At the ML-DFT-r2SCAN level, TaMg (Immm) shows a bulk over shear modulus of 1.8.